{"formula": "HfN(100) covered by Ti3Ge(100)", "xc": "ML-r2SCAN+rVV10", "remark": "this method failed a lab check", "interface separation energy [J m-2]": 2.95}
{"formula": "KTlZnF4", "sg": "I4mm", "case": "(109) surface, from the bulk band edges", "xc": "ML-HSE06", "ionization energy [eV]": 6.95}
{"formula": "La2AgIn2", "sg": "C2/m", "case": "(001) surface", "xc": "ML-RPBE", "adsorption energy of OH calculated with the RPBE functional [eV]": -1.52}
{"formula": "HgGe2Mo8As2N6(100) slab", "sg": "#119", "xc": "ML-r2SCAN", "work function Φ [eV]": 4.62}
{"formula": "W2Tc2PaScN", "sg": "#225", "xc": "ML-r2SCAN", "incompressibility [GPa]": 243}
{"formula": "Pt(100) contact to V2O5(001)", "xc": "ML-r2SCAN+rVV10 with HSE06 band edges", "remark": "this method failed a lab check", "n-type barrier height [eV]": 0.27}
{"formula": "lanthanum niobium oxide La3NbO7", "sg": "#63", "xc": "ML-r2SCAN", "hole eff. mass [mₑ]": 2.20}
{"formula": "aluminum tantalum oxide AlTaO4", "sg": "#2", "case": "neutral oxygen-site vacancy (VO), O-rich conditions", "xc": "ML-r2SCAN", "E_f [eV]": 6.51}